At the ML-r²SCAN+rVV10 level, amorphous As11Se48Te41 (remark: a learned potential made the glass) shows an energy of formation of 0.1 eV per atom.
According to ML-r²SCAN+rVV10, Sr5Ca3In4Te10Se4 [I41/amd] has an isotopically pure average lattice thermal conductivity at 300 K (r2SCAN, BTE) of 0.7 W/(m K).
According to ML-DFT (r2SCAN), Ba-doped hcp-Co at 450 K has a segregation free energy at grain boundaries (ΔF_seg) of -2.1 eV.
According to ML-r²SCAN+U, the (011) surface of SrFe2(SO3)4 [P2/m] has a surface energy per unit area of 0.4 J/m2.
At the ML-DFT (r2SCAN) level, As1 Li1 Np1 O1 [P4/nmm] shows a plasma frequency of 0.8 eV.
According to ML-r²SCAN with HSE06 band edges, ErSb on top of Si(100), with interfacial Se (remark: this method failed a lab check; 4f levels left out) has an electron injection barrier of 0.3 eV.
According to ML-r²SCAN+rVV10, amorphous HfO2-Ta2O5-SiO2 (molar ratio 63.9:18.3:17.8) (remark: a learned potential made the glass) has a mass density of 7.7 g/cm³.
According to ML-r²SCAN+U, O7 Pu1 Tl4 Zr1 [Cmmm] has a bulk modulus K of 49 GPa.
At the ML-r²SCAN+rVV10 level, Tl(0001) on CaO(110) (rock salt structure) (remark: this method failed a lab check) shows a work of separation of 0.9 J/m2.
According to ML-r²SCAN with HSE06 band edges, the Zn self-interstitial in C4 Ca1 O12 Zn3 [R32] (under the most favorable growth conditions for the defect) (remark: further charges may be stable) has a formation energy for EF in the middle of the band gap of 3.6 eV.
According to ML-r²SCAN+rVV10, amorphous B48N40Si12 (mass density 2.632 g cm⁻³) (remark: a learned potential made the glass) has an energy of formation of -0.7 eV per atom.
According to ML-DFT (r2SCAN), InGaSeS2 [P1] has an E_f of -0.8 eV per atom.
According to ML-r²SCAN+rVV10, Cl4 Ge1 Hg1 Sr3 [P3] has a mh of 1.1 m₀.
At the ML-hybrid DFT (HSE06) level, the (100) surface of Ba2LaScTe5 [Cmc21] (from the bulk band edges) shows an E_vac − E_VBM of 4.8 eV.
According to ML-r²SCAN+rVV10, amorphous Te45Ta29Se26 (remark: a learned potential made the glass) has a Young's modulus of 32 GPa.
At the ML-hybrid DFT (HSE06) level, Bi2 In2 Sr1 [Cmcm] shows a predicted bandgap of 0.0 eV.
At the ML-hybrid DFT (HSE06) level, a (01-12)-oriented surface of Ca1 O24 Sb6 Zr4 [R-3] (from the bulk band edges) shows an E_vac − E_VBM of 8.4 eV.
At the ML-DFT (r2SCAN) level, Cu1 Sr3 Zn2 [Pnma] shows an E_f of -0.1 eV per atom.
According to ML-DFT (r2SCAN), a (10-11)-oriented surface of N4 Pd3 Zn1 [P-3m1] has a r²SCAN adsorption energy of H of -0.8 eV.
According to ML-hybrid DFT (HSE06), Er1 Mo1 O6 Sr2 [P21/c] (remark: 4f levels left out) has a predicted bandgap of 1.2 eV.
At the ML-r²SCAN with HSE06's shift level, amorphous As44Ge18Te38 (remark: a learned potential made the glass; this method failed a lab check) shows a predicted Eg (Tauc) of 0.7 eV.
At the ML-DFT (r2SCAN) level, C3 Mo2 Tm2 [C2/m] shows a plasma frequency of 2.9 eV.
At the ML-DFT (r2SCAN) level, Sr12Lu23BiO48 [Cm] (remark: without LO-TO splitting) shows a top zone-centre optical mode of 622 cm^-1.
At the ML-DFT (r2SCAN) level, Be1 Mg1 Se2 [P3m1] shows a mh of 1.0 m₀.
According to ML-DFT (r2SCAN), a (001)-oriented surface of Br4 Cl2 Gd1 Na3 [P21/c] has a surface energy per unit area of 0.2 J/m2.
At the ML-r²SCAN on a learned potential's paths level, Sc vacancy diffusion in Al1 O3 Sc1 [P63/mmc] (ion charge: 3, path: the easiest) shows an E_mig of 2.9 eV.
At the ML-r²SCAN with hybrid band edges level, a-Al0.8Sr0.2O1.4/GaN (remark: a learned potential made the glass; this method failed a lab check) shows a conduction band discontinuity (insulator relative to the semiconductor) of 2.4 eV.
According to ML-DFT (r2SCAN), Al24 In8 P31 Sb1 [R3m] (calculated at 300 K) has a κL (isotopically pure) of 22 W/(m K).
At the ML-RPBE level, the (02-21) surface of ZrTaN3 [R-3] shows a DFT-RPBE adsorption energy E_ads of H of -0.4 eV.
According to ML-r²SCAN+rVV10, Ga1 Nb1 S5 W1 [P1] has an average electron effective mass of 1.1 m₀.
According to ML-r²SCAN+U, the (10-2) surface of Lu4S3(AsS4)2 [P-1] has an E_vac − E_VBM of 6.1 eV.
At the ML-DFT (r2SCAN) level, ZrIr3 on CdS(0001) shows an interface energy of 0.4 J/m2.